Estimated by a model fitted to DFT

compound & theory & remark & result \\
\hline
perovskite KTaO₃(100)/tetragonal BaSrTi₂O₆(110) [perovskite (100)] stack & ML-predicted r²SCAN+rVV10 & - & separation work 1.2 J/m² \\
P63/mmc Mo2GaC(10-10) on Pm-3m RuAl(110) & ML-predicted r²SCAN+rVV10 & - & separation work 2.7 J/m² \\
tetragonal Ta₅Si₃(110)/face-centered cubic Au(110) stack & ML-predicted r²SCAN+rVV10 & - & separation work 3.9 J/m² \\
trigonal IrGe₄(10-10)/tetragonal Mo₃B₂(100) stack & ML-predicted r²SCAN+rVV10 & - & separation work 3.6 J/m² \\
tetragonal Sr₂TiO₄(001)/rhombohedral CdCl₂(0001) stack & ML-predicted r²SCAN+rVV10 & - & separation work 0.3 J/m² \\
Os(0001)/zircon-type YPO₄(100) interface & ML-predicted r²SCAN+rVV10 & this method failed a lab check: a work of adhesion's change between two substrates & ideal work of separation (W_sep) 0.8 J/m² \\
rutile-type RuO₂(110)/cubic MgSe₂(110) stack & ML-predicted r²SCAN+rVV10 & this method failed a lab check: work of separation & separation work 1.9 J/m² \\
RuAl(110) on ZnO(11−20) (wurtzite structure) & ML-predicted r²SCAN+rVV10 & this method failed a lab check: a work of adhesion's change between two substrates & ideal work of separation (W_sep) 1.8 J/m² \\